Output of a DFT surrogate for real and hypothetical materials:

According to ML-DFT (r2SCAN), the amorphous SiO<sub>2</sub>/HfO<sub>2</sub> interface with 10.9×10¹⁴ cations per cm² (50% Lu, 50% Sc) added as an oxide layer (remark: a learned potential made the glass; this method failed a lab check; the HfO2 is largely crystalline) has a V<sub>t</sub> shift of -0.188 V.
At the ML-r2SCAN+rVV10 with HSE06 band edges level, rhombohedral Ga<sub>2</sub>O<sub>3</sub> (0001)/tetragonal SrWO<sub>4</sub> (001) shows a barrier height for holes going from the film to the substrate of 1.02 eV.
At the ML-r2SCAN+rVV10 with HSE06 band edges level, cubic ZnSe (110) contacted by hexagonal ScB<sub>2</sub> (0001) (remark: this method failed a lab check) shows an n-SBH of 0.31 eV.
At the ML-r2SCAN+rVV10 level, hexagonal Ni<sub>3</sub>N (0001) deposited on monoclinic Al<sub>2</sub>O<sub>3</sub> (100) (remark: this method failed a lab check) shows an ideal work of separation of 0.99 J/m2.